Surrogate-model predictions

Formula; Symmetry; Case; Method; Result
C-type Y2O3; -; Si_Y–C_O center; ML-HSE; binding energy (positive if they attract) (C_O(-1) + Si_Y(+1) → C_O–Si_Y(0)) 1.99 eV
α-Al2O3; #167; Li_Al–Ge_Al center; surrogate HSE; binding energy (positive if they attract) (Ge_Al(-1) + Li_Al(-2) → Ge_Al–Li_Al(-3)) -0.65 eV
2H-AlN; -; O_i–Ga_Al center; estimated HSE; binding energy (positive if they attract) (Fermi level at the valence band's top) 0 eV
beta-Ga2O3; C2/m; C on O's site next to W on Ga's site; estimated HSE; binding energy (positive if they attract) (Fermi level at the conduction band's bottom) 1.29 eV
InGaZnO4; #10; Zr_Ga–N_O center, ordered arrangement of the alloy atoms; ML-estimated HSE; binding energy (positive if they attract) (N_O(+4) + Zr_Ga(+1) → N_O–Zr_Ga(+5)) -1.85 eV
wurtzite GaN; P63mc; Se on N's site next to Zn on Ga's site; ML-predicted HSE; binding energy (positive if they attract) (between neutral defects) 3.69 eV
HfO2; Pca21; Be on Hf's site next to S on O's site; estimated HSE; binding energy (positive if they attract) (Be_Hf(-2) + S_O(+2) → Be_Hf–S_O(0)) 2.86 eV
h-BN; -; B-site Cu next to a vacancy on the B sublattice; ML-estimated HSE; binding energy (positive if they attract) (Cu_B(-1) + v_B(-1) → Cu_B–v_B(-2)) 1.44 eV
diamond cubic Si; #227; Zn_Si–In_Si center; ML-estimated HSE; binding energy (positive if they attract) (In_Si(-1) + Zn_Si(0) → In_Si–Zn_Si(-1)) 1.09 eV
3C-SiC; -; S_C–Be_C center; ML-estimated HSE; binding energy (positive if they attract) (Be_C(-1) + S_C(+2) → Be_C–S_C(+1)) 1.19 eV
low quartz (SiO2); -; O_i–N_O center; ML-HSE; binding energy (positive if they attract) (N_O(-1) + O_i(0) → N_O–O_i(-1)) 1.98 eV
monoclinic ZrO2; #14; Na_i–Cl_O center; estimated HSE; binding energy (positive if they attract) (between neutral defects) 0.55 eV
bixbyite In2O3; #206; complex formed by vanadium in an interstitial position and tungsten substituting for indium; ML-estimated HSE; binding energy (positive if they attract) (Fermi level at the host's own trapped hole's level) -2.64 eV
zinc-blende CdTe; -; Fe_i–I_Te center; ML-predicted HSE; binding energy (positive if they attract) (I_Te(+1) + Fe_i(+2) → I_Te–Fe_i(+3)) -0.57 eV
HfZrO4; #7; V_Zr–V_Hf center, ordered arrangement of the alloy atoms; ML-predicted HSE; binding energy (positive if they attract) (between neutral defects) 1.33 eV
tetragonal SrTiO3; #140; W_Sr–Si_Sr center; ML-estimated HSE; binding energy (positive if they attract) (Si_Sr(0) + W_Sr(0) → Si_Sr–W_Sr(0)) 0.55 eV
HfSiO4; #141; Be_i–P_Si center; ML-HSE; binding energy (positive if they attract) (between neutral defects) 1.89 eV
zinc-blende GaP; #216; K_i–K_i center; estimated HSE; binding energy (positive if they attract) (Fermi level at the valence band's top) -0.27 eV
zinc-blende InP; -; C_P–As_In center; ML-predicted HSE; binding energy (positive if they attract) (As_In(+2) + C_P(-1) → As_In–C_P(+1)) 0.93 eV
anatase TiO2; -; F_O–Be_Ti center; estimated HSE; binding energy (positive if they attract) (Be_Ti(-2) + F_O(+1) → Be_Ti–F_O(-1)) 0.53 eV